Estimated by a model fitted to DFT

Formula	Symmetry	Case	Functional	Result
α-Al2O3	R-3c	Cu_i defect and Zr on the Al sublattice on neighbouring sites	surrogate HSE06	energy released by the reaction Zr_Al(+1) + Cu_i(+2) → Zr_Al–Cu_i(+3) -0.69 eV
monoclinic HfO2	-	complex of a Sn atom occupying a Hf site and a Mn atom at an interstitial site	estimated HSE06	binding energy (positive if they attract) (Sn_Hf(0) + Mn_i(+3) → Sn_Hf–Mn_i(+3)) 0.34 eV
3C-SiC	-	Zr(Si) diffusing via V(Si) with charge -2	ML-HSE06	long-range migration barrier 4.12 eV